README: all listed values are machine-learned estimates of what the stated method would give and should not be cited as calculations or measurements. Some random noise has been added.

Note on Zn_Si–S_Si in Si: binding energy (isolated defects minus complex) for neutral defects with ML-estimated DFT-HSE06 is 2.9 eV.
Q: What is the ML-estimated DFT-HSE06 E$_b$ (> 0 is attractive) for neutral pair from neutral constituents for a complex of substitutional germanium and tungsten in an interstitial position ($\mathrm{Ge_{Si}}$–$\mathrm{W_{i}}$) in diamond cubic elemental silicon? A: 0.03 eV.
The ML-estimated DFT-HSE06 prediction for the binding energy E_b (positive if bound) for neutral defects of a Ru–Se defect pair (Ru(Ge)–Se(Si)) in zincblende GeSi (an ordered alloy) is 1.6 eV.
Entry for the Cd(Ge)-Au(Ge) complex in Ge: ML-estimated DFT-HSE06 binding energy of the complex (neutral pair from neutral constituents, isolated defects minus complex) = 1.2 eV.
The short answer is that the ML-estimated DFT-HSE06 attachment energy (one extra neutral interstitial joining a neutral cluster, positive if bound) for an interstitial Nb atom bound to the dopant-decorated vacancy Mg4V in Ge is 2.3 eV.
We consider the vacancy-S pair (V$_{Ge}$–S$_{Si}$) in zinc blende SiGe (F$\bar{4}$3m, atomically ordered alloy), for which the ML-estimated DFT-HSE06 E$_{bind}$ (> 0 is attractive) for neutral defects is 2.8 eV.
The entry for the Scᵢ-Be_Ge complex in zinc blende SiGe (ordered alloy phase) records the ML-estimated DFT-HSE06 binding energy (positive if they attract) (between neutral defects) as 2.15 eV.
With exchange and correlation described by ML-estimated DFT-HSE06, the overall cluster binding energy (all species neutral, positive when more stable than the fully separated parts) for the Bi3SiV cluster in diamond-cubic Ge (Fd-3m) is 5.23 eV.
Modelling a Ru_Si-Cl_i pair in Si-I with ML-estimated DFT-HSE06, one finds that the Eb (> 0 is attractive) for neutral pair from neutral constituents is about 0.5 eV.
The value we adopt for the ML-estimated DFT-HSE06 binding energy (positive if they attract) (between neutral defects) of a pair made of a B interstitial and Zn on a lattice site in Ge is about 1.5 eV.
Density functional theory with ML-estimated DFT-HSE06 puts the attachment energy (one extra neutral interstitial joining a neutral cluster, positive if bound) for the complex formed when an interstitial Pt atom joins a dopant-vacancy complex of composition C2V in diamond-cubic Ge at 4.0 eV.
Entry for the dopant-decorated vacancy Sn2V in diamond-cubic Ge (Fd-3m) after capturing Au at an interstitial site (remark: all defects neutral): ML-estimated DFT-HSE06 interstitial-to-cluster binding energy = 3.6 eV.
When Cu on Ge's site next to interstitial Pt in zinc-blende SiGe (F-43m, an ordered alloy) is treated with ML-estimated DFT-HSE06, the pair binding energy (energy cost of separating the pair) for neutral pair from neutral constituents is about 1.8 eV.
[ML-estimated DFT-HSE06] The binding energy of the complex (neutral pair from neutral constituents, energy cost of separating the pair) for a defect pair of a tantalum interstitial and a substitutional indium impurity in Si-I is about 1.55 eV.
The entry for Mo_Si-Mn_Si in diamond cubic silicon (Fd3̄m) records the ML-estimated DFT-HSE06 binding energy Eb (positive if bound) for neutral pair from neutral constituents as 2.1 eV.
For reference, the ML-estimated DFT-HSE06 pairing energy (isolated defects minus complex) for neutral defects for Cl on Si's site next to interstitial vanadium in diamond cubic Si (Fd-3m) is 2.0 eV.
Evaluating the neutral-interstitial binding energy for the complex formed when an extra Na atom between lattice sites joins a complex of one vacancy and one P on adjoining lattice sites in germanium with ML-estimated DFT-HSE06 gives 1.89 eV.
